Neural-network predictions for materials that may not exist (not simulated directly)

Compound; Space group; Theory; Result
Sc2MnS5; Pmna; ML-r2SCAN; electronic dielectric permittivity ε_el (r2SCAN meta-GGA) 11.8
BaSnF4; R-3m; ML-HSE06; electronic contribution to the dielectric constant 2.83
Ba2C3; C2/m; ML-r2SCAN; electronic dielectric permittivity ε_el (r2SCAN meta-GGA) 6.76
MgGa4Se7; Imm2; ML-r2SCAN; electronic dielectric permittivity ε_el (r2SCAN meta-GGA) 6.34
CsCuMo2O8; P-3m1; ML-HSE06; electronic contribution to the dielectric constant 3.57
InPaO4; Cmmm; ML-HSE06; electronic contribution to the dielectric constant 4.19
HgBeS2; I-42d; ML-HSE06; electronic contribution to the dielectric constant 6.27
SrDy2PdO5; P4/mbm; ML-HSE06; electronic contribution to the dielectric constant 4.59
Zr2SnO6; Pnma; ML-HSE06; electronic contribution to the dielectric constant 4.35
Ba2LaPaS6; P21/c; ML-r2SCAN; electronic contribution to the dielectric constant 5.57
Cs2AgTaSe4; P-1; ML-HSE06; electronic contribution to the dielectric constant 4.18
LiH2PO4; Pna21; ML-HSE06; electronic contribution to the dielectric constant 2.22